Estimated by a model fitted to DFT

ordered Hf0.5Zr0.5O2 [Pc, No. 7], substitutional Y on the Hf site adjacent to a F interstitial defect (Y_Hf–F_i), an ordered alloy
functional: estimated HSE06
binding energy (positive if they attract) (between neutral defects): 1 eV

α-Al2O3, substitutional Ge on the Al site adjacent to substitutional Se on the O site (GeAl–SeO)
functional: ML-predicted HSE06
binding energy (positive if they attract) (Fermi level at the valence band's top): -1.11 eV

Ge [Fd-3m, No. 227], interstitial Ba diffusion, diamond-cubic, charge state +2
functional: estimated r²SCAN
migration barrier: 1.36 eV

MgO [Fm-3m], Nb on Mg's site next to Y on Mg's site
functional: ML-estimated HSE06
binding energy (positive if they attract) (Nb_Mg(0) + Y_Mg(0) + e⁻ → Nb_Mg–Y_Mg(-1)): 0.91 eV

ZrO2 [P42/nmc, No. 137], interstitial Sr diffusion, tetragonal, charge state +2
functional: ML-predicted r²SCAN
migration barrier: 2.03 eV

hafnon (HfSiO4), substitutional Ba on the Si site adjacent to substitutional N on the O site (BaSi–NO)
functional: surrogate HSE06
remark: shallow levels aren't counted
transition level above valence band (-1/-2): 3.88 eV

alpha-GaN, substitutional B on the Ga site adjacent to substitutional B on the Ga site (BGa–BGa)
functional: estimated HSE06
remark: shallow levels aren't counted
transition level above valence band (+1/0): 0.6 eV

InGaZnO4 [P2/m], Na on Ga's site next to a vacancy of In, an ordered alloy
functional: ML-predicted HSE06
binding energy (positive if they attract) (Fermi level at the valence band's top): 1.83 eV

ZB GaAs, substitutional Be on the Ga site adjacent to substitutional F on the As site (BeGa–FAs)
functional: ML-HSE06
remark: shallow levels aren't counted
transition level above valence band (+1/-1): 0.99 eV

monoclinic HfO2 [P21/c, No. 14], substitutional Zr on the Hf site adjacent to a Mn interstitial defect (Zr_Hf–Mn_i)
functional: surrogate HSE06
binding energy (positive if they attract) (Zr_Hf(0) + Mn_i(+3) → Zr_Hf–Mn_i(+3)): 0.1 eV

GaP [F-43m], Ta migration by the interstitial mechanism, zinc-blende, charge +2
functional: surrogate HSE06
migration barrier: 1.86 eV

ZnTe [F-43m], Hf migration by the vacancy mechanism, zinc-blende, on Zn's site, paired with a vacancy of Zn, charge 0
functional: estimated HSE06
migration barrier: 1.51 eV

LaAlO3 [R-3c, No. 167], interstitial N diffusion, rhombohedral, charge state -3
functional: ML-predicted r²SCAN
migration barrier: 1.62 eV

wurtzite AlN [P63mc, No. 186], substitutional Re on the Al site adjacent to substitutional Ti on the Al site (ReAl–TiAl)
functional: ML-estimated HSE06
remark: shallow levels aren't counted
transition level above valence band (+1/0): 3.34 eV

beta-Si3N4 [P63/m, No. 176], substitutional C on the Si site adjacent to substitutional Mg on the Si site (CSi–MgSi)
functional: ML-HSE06
binding energy (positive if they attract) (C_Si(0) + Mg_Si(0) → C_Si–Mg_Si(0)): 1.6 eV

SnO [P4/nmm], I migration by the vacancy mechanism, tetragonal, on O's site, paired with a vacancy of O, charge +1
functional: surrogate HSE06
migration barrier: 2.29 eV

wurtzite ZnO, substitutional Al on the Zn site adjacent to substitutional Ta on the Zn site (AlZn–TaZn)
functional: ML-HSE06
remark: shallow levels aren't counted
transition level above valence band (+3/+2): 1.77 eV

zincblende ZnS, substitutional Ca on the Zn site adjacent to a N interstitial defect (Ca_Zn–N_i)
functional: ML-estimated HSE06
remark: shallow levels aren't counted
transition level above valence band (+1/0): 0.86 eV

cubic Y2O3 [Ia-3, No. 206], substitutional Al on the Y site adjacent to substitutional Sr on the Y site (AlY–SrY)
functional: ML-predicted HSE06
binding energy (positive if they attract) (between neutral defects): 0.94 eV

3C-SiC [F-43m, No. 216], C-on-Si antisite defect adjacent to substitutional Pd on the C site (CSi–PdC)
functional: surrogate HSE06
binding energy (positive if they attract) (C_Si(0) + Pd_C(+1) → C_Si–Pd_C(+1)): 2.39 eV

TiN [Fm-3m, No. 225], Ti-vacancy-assisted migration of Ti-site Na, rock-salt
functional: ML-estimated r²SCAN
migration barrier: 3.55 eV

C [Fd-3m, No. 227], C-vacancy-assisted migration of C-site Mo, diamond-cubic, charge state -2
functional: ML-r²SCAN
migration barrier: 8.06 eV

CuAu-I ordered In0.5Ga0.5As [P-4m2, No. 115], substitutional Cu on the Ga site adjacent to substitutional Zr on the In site (CuGa–ZrIn), an ordered alloy
functional: surrogate HSE06
binding energy (positive if they attract) (Cu_Ga(-2) + Zr_In(+1) → Cu_Ga–Zr_In(-1)): 0.55 eV

hexagonal GeO2, substitutional La on the Ge site adjacent to substitutional S on the O site (LaGe–SO)
functional: ML-predicted HSE06
binding energy (positive if they attract) (La_Ge(-1) + S_O(0) → La_Ge–S_O(-1)): 0.36 eV